Task: estimate the ML-r2SCAN with HSE06 band edges result for the point defect Va_Ti in orthorhombic O8SnTi3 (C222) (in the growth that favours it most) (remark: further charges may be stable).
Answer: ΔH_f (E_F = E_VBM + E_g/2) 5.36 eV

Q: What does ML-r2SCAN+rVV10 give for non-crystalline La2O3-PbO-MgO (molar ratio 77:14.2:8.8) (remark: a learned potential made the glass)?
A: The modulus of elasticity in tension is 72 GPa.

Q: What does ML-DFT-r2SCAN give for hexagonal CoNbScSr3(10-11) (P63mc)?
A: The surface energy per unit area is 0.53 J/m^2.

Task: estimate the ML-DFT-r2SCAN result for Ba2NiSn6 (P-3m1).
Answer: compression modulus 43.1 GPa

Q: What does ML-DFT-r2SCAN give for trigonal barium metaniobate (P-31m)?
A: The hole effective mass is 1.71 m_e.

Q: What does ML-DFT-r2SCAN give for triclinic Bi2Ca7S10(01-1) (P-1)?
A: The ionization energy is 4.97 eV.

Task: estimate the ML-DFT-r2SCAN result for a-ZrO2 covered by crystalline MoTaN2, with 4.5 interfacial O atoms per nm² (remark: a learned potential made the glass; this method failed a lab check).
Answer: metal gate effective work function 4.54 eV

Task: estimate the ML-HSEsol result for Ca3Sn9Te3Se8S (Cc).
Answer: predicted energy gap 0.86 eV

Q: What does an ML model of the study of adsorption in HSE06 (starting from r2SCAN+D4's structures) give for tetragonal Ba16Pt4Se3Te9(100) (I4/mmm)?
A: The energy of adsorption of CO from the Heyd–Scuseria–Ernzerhof (HSE06) functional is -1.16 eV.

Q: What does ML-DFT-r2SCAN give for triclinic Ir2PaRhS9U2 (P1)?
A: The bare plasma frequency ω_pl is 0.39 eV.

Q: What does ML-r2SCAN+rVV10 give for triclinic Ba3Ca2MgO12W2(121) (P1)?
A: The surface energy per unit area is 1.34 J/m^2.

Q: What does ML-r2SCAN with HSE06's shift give for non-crystalline Se60Te25Sb15 (remark: a learned potential made the glass; this method failed a lab check)?
A: The predicted Tauc gap energy E_T is 0.88 eV.

Q: What does ML-DFT-r2SCAN give for cubic Mo2Zr(210) (Fd-3m)?
A: The vacuum work function is 3.82 eV.

Q: What does ML-DD-RSH-CAM give for the point defect Eu_Y in orthorhombic strontium yttrium oxide (Pnma) (remark: further charges may be stable)?
A: The (+/0) donor level above the valence band is 1.47 eV.

Task: estimate the ML-DFT-HSE06 result for trigonal HgSeTe3Y2 (P3m1).
Answer: predicted energy gap 0.89 eV

Q: What does ML-DFT-HSE06 give for InAlS3 (Cmc21)?
A: The clamped-ion dielectric permittivity ε(∞) is 5.51.